Rough figures, taken from calculations and perturbed at random.

The approximate r2SCAN+rVV10 value of the work of separation (WoS) for F-43m SiGe(110) on R-3 MgTiO3(01-12) is 0.7 J/m^2.
At the approximate r2SCAN meta-GGA level, the maximum E_saddle among steps that move the dopant for diffusion of the F_O-V_O complex in bixbyite indium(III) oxide (q = +1) (remark: r2SCAN's barrier changed by -0.48 eV from the smaller supercell to the larger, so it may not be converged in the cell's size; The final single points moved r2SCAN's barrier by +0.17 eV, so it depends on the k-points, or on which electronic state a run finds; At the lowest form or the saddle a carrier is only weakly bound, and spreads over much of the supercell) is 1.0 eV.
According to approximate HSE06 hybrid DFT, the migration barrier in all three dimensions for germanium hopping between interstitial positions in zinc-blende ZnSe (q = 0) equals about 0.91 eV.
At the approximate HSE06 hybrid DFT level, the binding energy (positive = bound) for neutral defects for a molybdenum substitutional on indium complexed with a tin substitutional on indium in bixbyite indium(III) oxide (Ia-3) is -0.8 eV.
Our approximate HSE06 hybrid DFT estimate of the interfacial segregation energy relative to bulk InP for H_i at the In0.5Ga0.5As/InP(001) heterointerface (1.43×10¹⁴ per cm²) is about 0.05 eV.
For Sb on Si's site next to interstitial Cl in diamond cubic Si (Fd-3m) (remark: Sb_Si–Cl_i(+2) is lower with its parts further apart), approximate r2SCAN meta-GGA gives the binding energy (positive = bound) for (Sb_Si-Cl_i)²⁺ from Sb_Si⁺ + Cl_i⁺ as -0.42 eV.
In the approximate r2SCAN meta-GGA description of silicon hopping between interstitial positions in wurtzite beryllia (q = +4) (remark: In r2SCAN another form that isn't compact lies up to 0.5 eV below the one that the barrier counts from), the activation barrier for 3D migration (upper bound) is about 2.67 eV.
System: the MgF2 (110)/BAs (111)B interface; functional: approximate r2SCAN+rVV10 with HSE06 band edges; Ev(MgF2) - Ev(BAs): -5.8 eV.
Evaluating the ΔSBH for electrons for Sb for Si in plane 5 (site 1, with 4 Si as neighbours) at a contact of amorphous Pt0.50Si0.50 on Si, sample 1 with approximate r2SCAN (Ansatz, on VASP's structure, spin orbit: False) gives about -1.31 eV.
The approximate r2SCAN meta-GGA value of the migration barrier in all three dimensions for diffusion of the La_Sc-V_Sc complex in bixbyite scandia (q = -3) is 2.58 eV.
